According to ML-r2SCAN+rVV10, the 1L-phosphorene/Tl(10-10) interface has a unrelaxed work of separation of 0.48 J/m². According to ML-r2SCAN+rVV10, the 1L-InSe/TaC(100) interface has a unrelaxed work of separation of 0.57 J/m². According to ML-r2SCAN+rVV10, the 1L-PbI$_{2}$/Nb(110) interface has a unrelaxed work of separation of 2.29 J/m². According to ML-r2SCAN+rVV10, monolayer WSSe (S side down) on PdTe2 has a unrelaxed work of separation of 0.28 J/m². According to ML-r2SCAN+rVV10, the 1L-WS$_{2}$/Ru(0001) interface has a unrelaxed work of separation of 1.48 J/m². According to ML-r2SCAN+rVV10, monolayer SnS2 on PtTe has a unrelaxed work of separation of 0.26 J/m². According to ML-r2SCAN+rVV10, the 1L-HfSe$_{2}$/Mg(10-10) interface has a unrelaxed work of separation of 0.64 J/m². According to ML-r2SCAN+rVV10, the 1L-BiOI/Pt(100) interface has a unrelaxed work of separation of 0.97 J/m². At the ML-r2SCAN+rVV10 level, the 1L-PdSe$_{2}$/Pt(111) interface shows a unrelaxed work of separation of 1.78 J/m². According to ML-r2SCAN+rVV10, the 1L-SnSe/1T-TaSe$_{2}$ interface has a unrelaxed work of separation of 0.39 J/m². At the ML-r2SCAN+rVV10 level, the 1L-MoSi$_{2}$N$_{4}$/Sn(101) interface shows a unrelaxed work of separation of 0.29 J/m². At the ML-r2SCAN+rVV10 level, the 1L-MoSSe (Se side down)/Fe(100) interface shows a unrelaxed work of separation of 1.15 J/m². At the ML-r2SCAN+rVV10 level, monolayer PdS2 on RuO2(110) shows a unrelaxed work of separation of 0.50 J/m². According to ML-r2SCAN+rVV10, monolayer Bi2Se3 on Fe(110) has a unrelaxed work of separation of 3.61 J/m². At the ML-r2SCAN+rVV10 level, monolayer ZrSe3 on Pd(110) shows a unrelaxed work of separation of 2.03 J/m². According to ML-r2SCAN+rVV10, the 1L-MoSe$_{2}$/ZrC(100) interface has a unrelaxed work of separation of 0.56 J/m².